Source of all values: a machine-learned model estimating the named method's output, not calculations or measurements. Some random noise has been added.

Property: segregation energy (final minus initial energy as the dopant leaves the semiconductor interior for the best interface site); system: one Mo atom in an interstitial position at the interface of Si(001) with an overlayer of Pb (remark: an idealized interface); ML-predicted r2SCAN value: -0.7 eV.
Within ML-predicted r2SCAN+rVV10, the work of separation (relaxed, with the impurity staying on whichever surface gives the lower energy) for the NiAl(110)/YF3(010) (β-YF3 structure) junction incorporating 2.4 F atoms per square nanometre (remark: this method failed a lab check: a work of adhesion's change between two substrates) comes to 0.7 J/m².
Property: interfacial segregation energy; system: the VPd3/SiGe(001) interface with an interstitial C atom (remark: an idealized interface); ML-predicted r2SCAN value: -1.7 eV.
Entry for Si (Fd-3m) with one S atom in an interstitial position sitting right next to substitutional La on the Si site (remark: all defects neutral): ML-predicted HSE06 pairwise binding energy = 2.3 eV.
Modelling Ca on the Si sublattice directly beside Mo at a site normally held by Si in orthorhombic Si2N2O with ML-predicted HSE06, one finds that the binding energy (separated minus paired, all defects neutral) is 3.4 eV.
At the ML-predicted HSE06 level, the binding energy (energy released when two neutral defects form a neutral pair) for a single H interstitial paired with substitutional Pd on the Si site at nearest-neighbour distance in SiGe (F-43m) is 1.7 eV.
The ML-predicted HSE06 data give the complex binding energy (sum of the two neutral formation energies minus that of the neutral pair) for Sn on the Si sublattice in the first coordination shell of Sn substituting for Si in silicon as -0.2 eV.
Turning to the nearest-neighbour configuration of a single Cr interstitial and the Li_Ti substitutional defect in rutile TiO2, the ML-predicted HSE06 neutral-pair binding energy (positive when the pair is more stable than its separate neutral parts) amounts to about 5.65 eV.
ML-predicted HSE06 neutral-state binding energy for a defect pair in SiGe, ordered as zinc blende (the real alloy is random) with interstitial Au next to La at a site normally held by Ge: 1.92 eV.
As for a film of Rh(001) on ZrSiO4(101) (zircon structure) with 4.2 atoms of S per square nanometre at the interface (remark: not checked against measurements), the relaxed interfacial work of separation with ML-predicted r2SCAN comes out at 0.16 J/m².
The neutral complex binding energy for the Sc interstitial in the first coordination shell of vanadium on the Si sublattice in silicon, according to ML-predicted HSE06, is 1.99 eV.
For reference, the ML-predicted r2SCAN interfacial segregation energy (energy at the preferred interface site, taking the semiconductor interior as zero) for one Pt atom in an interstitial position located at the Si(001)/ScAs (rock salt) boundary (remark: an idealized interface) is about -2.01 eV.
